Task: estimate the ML-r2SCAN with HSE06 band edges result for N at the S position in monoclinic Na2Cu4S3 (C2/m) (growth conditions giving the lowest defect formation energy) (remark: further charges may be stable).
Answer: formation energy with Fermi level at valence band top (charge 0) 3.29 eV

Task: estimate the ML-r2SCAN meta-GGA result for monoclinic Ra3MoO6 (C2/m).
Answer: minimum lattice thermal conductivity 0.605 W/(m K)

Task: estimate the ML-r2SCAN meta-GGA result for monoclinic MgMnO4Cl (P2_1/c).
Answer: minimum lattice thermal conductivity 0.94 W/(m K)

Q: What does ML-r2SCAN meta-GGA give for orthorhombic SrLa5Zn6 (Cmmm)?
A: The interband ε2 (0.75 eV) is 38.6.

Q: What does ML-r2SCAN meta-GGA give for Sr2MgInAg4Au2 (R3m)?
A: The absorption of a small sphere in water (400 to 700 nm) is 35.9 μm²/μm³.

Q: What does ML-r2SCAN meta-GGA give for orthorhombic Ba2Au3In4Al2 (Cmmm)?
A: The elastic constant (C12) is 39 GPa.

Q: What does ML-r2SCAN meta-GGA give for rhombohedral NdThB2CN3 (R32)?
A: The largest longitudinal g is 22 mV m/N.

Task: estimate the ML-r2SCAN meta-GGA result for orthorhombic SrAu4Sb12 (Amm2).
Answer: permittivity at 633 nm (ε1) -8.3

Task: estimate the ML-r2SCAN meta-GGA result for monoclinic Co5Al (C2/m).
Answer: resistivity times mean free path along best axis 7.6 ×10⁻¹⁶ Ω m²

Task: estimate the ML-r2SCAN meta-GGA result for orthorhombic SnSc3N2 (Pnma).
Answer: states at Fermi level 0.243 per eV per atom

Task: estimate the ML-r2SCAN meta-GGA result for GdCrSi (P4/nmm).
Answer: interband ε2 (0.5 eV) 18.1

Q: What does ML-r2SCAN+U give for Ba2LaOsO6 (Fm-3m)?
A: The largest atomic moment is 1.43 μB.